Surrogate-model predictions

ML-estimated r2SCAN+rVV10 predicts that Fm-3m Pt(100) on P4/nmm ThOTe(001) (remark: this method failed a lab check: work of separation) has a W_sep of 1.69 J/m².
ML-estimated r2SCAN+rVV10 predicts that a Ta (110)/Ag2O (100) junction (remark: this method failed a lab check: work of separation) has a W_sep of 5.38 J/m².
ML-estimated r2SCAN+rVV10 gives C2/c CaAl4O7(110) on R-3m RbLaO2(10-14) a W_sep of 1.68 J/m².
ML-estimated r2SCAN+rVV10 predicts that a Na3Sb (10-10)/rhombohedral MoS2 (0001) junction has a W_sep of 0.35 J/m².
ML-estimated r2SCAN+rVV10 gives Li(110) on SrMoO4(112) (scheelite structure) (remark: this method failed a lab check: a work of adhesion's change between two substrates) a W_sep of 1.15 J/m².
ML-estimated r2SCAN+rVV10 gives an Ir2P (100)/body-centered cubic W (100) junction a W_sep of 6.27 J/m².
ML-estimated r2SCAN+rVV10 gives a NbIr3 (100)/Pd (111) junction a W_sep of 5.35 J/m².
ML-estimated r2SCAN+rVV10 gives a Gd2BiO2 (103)/TiB (001) junction a W_sep of 2.8 J/m².
ML-estimated r2SCAN+rVV10 gives I4/mcm TiSb2(112) on P63/mmc Ta4AlC3(0001) a W_sep of 3.44 J/m².
ML-estimated r2SCAN+rVV10 gives a LaCuO3 (01-12)/KPrS2 (10-14) junction (remark: this method failed a lab check: work of separation) a W_sep of 1.69 J/m².
ML-estimated r2SCAN+rVV10 predicts that a MgAu (110)/HfRu (110) junction has a W_sep of 3.45 J/m².
ML-estimated r2SCAN+rVV10 gives I41/amd Mo2N(001) on Pnma NiSi(111) a W_sep of 3.34 J/m².
ML-estimated r2SCAN+rVV10 predicts that a Zr2Si (101)/Mg2NF (100) junction (remark: this method failed a lab check: work of separation) has a W_sep of 1.57 J/m².
ML-estimated r2SCAN+rVV10 predicts that Pnma NiGe(001) on Immm Sr2PdO3(001) (remark: this method failed a lab check: work of separation) has a W_sep of 1.1 J/m².